Machine-learning estimates, not calculations

the ThSe (100) [Fm-3m]/Ir (110) [Fm-3m] interface was studied in ML-estimated r2SCAN+rVV10, where its ideal work of separation (W_sep) equals 3.85 J/m2.
Within ML-estimated r2SCAN+rVV10, the FeCo (110) [Pm-3m]/GeO2 (10-11) [P3_121] interface (remark: this method failed a lab check: work of separation) is found to have an ideal work of separation (W_sep) of 2.07 J/m2.